# Values estimated by a neural network for possibly hypothetical materials (not simulated directly)

When a neutral Li monovacancy in As3 Fr5 K6 Li1 P5 (R-3m, #166) (Li-rich) is calculated with ML-r²SCAN+rVV10, the defect formation energy is 1.59 eV.
When a neutral Pt monovacancy in Hf2 Pt3 Ti1 (Immm, #71) (Pt-rich) is calculated with ML-r2SCAN, the defect formation energy is 3.24 eV.